La$_3$S$_7$SiY [P6$_3$] by ML-r²SCAN -> electronic polarizability 48.4 Å³ per formula unit
Ca$_2$GeO$_6$Zr [P2$_1$/c] by ML-HSE -> electronic polarizability 13.5 Å³ per formula unit
Mg7ZnBiF21 [P4bm] by ML-PBEsol+U -> electronic polarizability 24.0 Å³ per formula unit
CaRe4O8 [C2/m] by ML-HSE -> electronic polarizability 25.2 Å³ per formula unit
Ca$_7$FN$_4$Te$_4$ [C2/c] by ML-HSE -> electronic polarizability 55.3 Å³ per formula unit
C$_{10}$H$_6$CuN$_4$NiS$_4$ [P4$_2$/mmc] by ML-r2SCAN+U+rVV10 and HSE06 -> electronic polarizability 39.8 Å³ per formula unit
AsCs$_2$LiO$_3$ [P2$_1$/m] by ML-r²SCAN -> electronic polarizability 13.6 Å³ per formula unit
BaNbO$_6$SrY [P4$_2$/n] by ML-HSE -> electronic polarizability 17.3 Å³ per formula unit
ZnV2O6 [C2/c] by ML-r2SCAN and HSE06 -> electronic polarizability 14.0 Å³ per formula unit
Rb2NaAsO4 [P21/m, monoclinic] by ML-r²SCAN -> electronic polarizability 11.2 Å³ per formula unit
Ba$_4$CuO$_{12}$Te$_2$Zn [P4/m] by ML-r2SCAN and HSE06 -> electronic polarizability 32.6 Å³ per formula unit
TlTmS2 [R-3m] by ML-HSE -> electronic polarizability 15.4 Å³ per formula unit
La4NS3F3 [Pm] by ML-r²SCAN -> electronic polarizability 30.4 Å³ per formula unit
La2SiO5 [C2/c] by ML-r2SCAN and HSE06 -> electronic polarizability 13.0 Å³ per formula unit
HfSnCl6 [R-3] by ML-HSE -> electronic polarizability 25.6 Å³ per formula unit
Al$_3$O$_7$SrY [P2$_1$] by ML-HSE -> electronic polarizability 14.5 Å³ per formula unit
BiGa(BO3)2 [R-3] by ML-HSE -> electronic polarizability 12.5 Å³ per formula unit
Mg2Ni2CO6 [Fd-3m] by ML-PBEsol+U -> electronic polarizability 11.9 Å³ per formula unit
BaF$_{14}$Np$_2$Sr [Pmc2$_1$] by ML-r²SCAN -> electronic polarizability 20.8 Å³ per formula unit
CoO$_6$SnTe [P$\bar{3}$1c] by ML-r2SCAN+U and HSE06 -> electronic polarizability 12.3 Å³ per formula unit
Sr2V2O7 [C2/m] by ML-r²SCAN -> electronic polarizability 18.8 Å³ per formula unit
Ba$_2$IKO$_6$ [Fm$\bar{3}$m] by ML-r²SCAN -> electronic polarizability 16.8 Å³ per formula unit
NiCo2Te2O10 [Cm] by ML-HSE -> electronic polarizability 24.1 Å³ per formula unit
MgZn5TeP2O14 [C2] by ML-HSE -> electronic polarizability 26.3 Å³ per formula unit